ML-r²SCAN gives CaAuIO<sub>2</sub> in P-1 (remark: without LO-TO splitting) a highest zone-center phonon frequency of 603 cm-1.

ML-r2SCAN+rVV10 predicts that ZrSn<sub>2</sub>F<sub>8</sub> in C2/m (remark: without LO-TO splitting) has a highest zone-center phonon frequency of 574 cm-1.

ML-r2SCAN+U gives Al2Fe31SnO39 in I-43m (remark: without LO-TO splitting) a highest zone-center phonon frequency of 680 cm-1.

ML-r2SCAN+rVV10 predicts that Ba<sub>3</sub>CuU<sub>2</sub>S<sub>9</sub> in Cm (remark: without LO-TO splitting) has a highest zone-center phonon frequency of 400 cm-1.

ML-r2SCAN+rVV10 predicts that Rb<sub>2</sub>PdBr<sub>6</sub> in Fm-3m (remark: without LO-TO splitting) has a highest zone-center phonon frequency of 244 cm-1.

ML-r²SCAN predicts that BaCdTe<sub>2</sub> in I-42d (remark: without LO-TO splitting) has a highest zone-center phonon frequency of 152 cm-1.

ML-r²SCAN gives NaHgPO<sub>4</sub> in Cmcm (remark: without LO-TO splitting) a highest zone-center phonon frequency of 1082 cm-1.

ML-r²SCAN gives monoclinic LaCrO₄Cl in C2/m (remark: without LO-TO splitting) a highest zone-center phonon frequency of 982 cm-1.

ML-r²SCAN gives Li3PrS3 in R-3 (remark: without LO-TO splitting) a highest zone-center phonon frequency of 399 cm-1.

ML-r²SCAN gives Bi<sub>2</sub>CdO<sub>6</sub> in P-31m (remark: without LO-TO splitting) a highest zone-center phonon frequency of 583 cm-1.

ML-r²SCAN gives K<sub>2</sub>BaV<sub>4</sub>O<sub>12</sub> in I4<sub>1</sub> (remark: without LO-TO splitting) a highest zone-center phonon frequency of 1002 cm-1.

ML-r²SCAN predicts that La2RuC3 in I4/mmm (remark: without LO-TO splitting) has a highest zone-center phonon frequency of 1418 cm-1.